These notes report only estimates from a machine-learned model of what the named methods would give, not calculations or measurements. Some random noise has been added.

The short answer is that the surrogate HSE06 complex binding energy (sum of the two neutral formation energies minus that of the neutral pair) for the 1NN complex of an interstitial Mo atom with an interstitial Ti atom in 3C-SiC is about 2.3 eV.
The surrogate HSE06 functional places the pair binding energy (energy of the isolated neutral defects minus that of the neutral pair) for the Co interstitial in the first coordination shell of S at a site normally held by O in wurtzite BeO at about 0.58 eV.
The surrogate HSE06 pairwise binding energy for wurtzite ZnO with the Pd interstitial sitting right next to Cu at an interstitial site (remark: all defects neutral) is 1.22 eV.
We consider a defect pair in α-quartz SiO2 with substitutional P on the O site next to Au at an interstitial site, for which the surrogate HSE06 pair binding energy (energy of the isolated neutral defects minus that of the neutral pair) is 1.8 eV.
Going by surrogate HSE06, the pair binding energy for a single Cl atom replacing O paired with interstitial Ti at nearest-neighbour distance in rutile GeO2 (remark: all defects neutral) should be -1.0 eV.
Surrogate HSE06 | a defect pair in monoclinic HfO2 with one P atom in place of a host Hf atom next to substitutional W on the Hf site | neutral-pair binding energy (positive when the pair is more stable than its separate neutral parts) | about 4.8 eV
For the nearest-neighbour pair of one F atom in place of a host O atom and the Ge vacancy in GeO2 (P3121), the pair binding energy (energy of the isolated neutral defects minus that of the neutral pair) at the surrogate HSE06 level of theory is about 5.8 eV.
For bulk hexagonal BN containing an interstitial Nb atom and substitutional Se on the N site as nearest neighbours, we find the surrogate HSE06 neutral-pair binding energy (positive when the pair is more stable than its separate neutral parts) to be about 1.2 eV.
Surrogate HSE06 predicts the binding energy (neutral pair relative to its separate neutral parts, positive if bound) for an interstitial Ta atom taken up by a vacant O site in ZrSiO4 to be 2.99 eV.
Method: surrogate HSE06; property: pairwise binding energy; structure: B on the Ga sublattice and a single Y atom replacing Ga side by side in Ga2O3 (remark: all defects neutral); value: about 1.28 eV.
For SrTiO3 (I4/mcm) containing the Pd interstitial and a single Zr atom replacing Sr as nearest neighbours, the surrogate HSE06 neutral-pair binding energy is 2.2 eV.
The short answer is that the surrogate HSE06 binding energy (cost of moving the two defects far apart, all species neutral) for W at a site normally held by Si with the Na-on-Si substitution as its nearest neighbour in orthorhombic Si2N2O is about 4.5 eV.
